Surrogate-model predictions

| formula | system | functional | remark | trap depth E_c − E_t (3+/2+) [eV] |
|---|---|---|---|---|
| cubic diamond (carbon) | substitutional S impurity complexed with Na in an interstitial position | ML-estimated hybrid DFT (HSE06) | shallow levels aren't counted | 4.42 |